La0.5Bi0.5Al0.25Sc0.75O3/NaNbO3 on K0.5Ag0.5TaO3(001)
functional: an ML model of a dielectric-dependent hybrid + SOC
remark: this method failed a lab check
CBM of NaNbO₃ relative to La₀.₅Bi₀.₅Al₀.₂₅Sc₀.₇₅O₃: -1.2 eV

P-3m1 CaMg2As2(0001) on P63mc CdS(0001)A
functional: ML-r2SCAN+rVV10 with HSE06 band edges
VBM of CaMg₂As₂ relative to CdS: 1.3 eV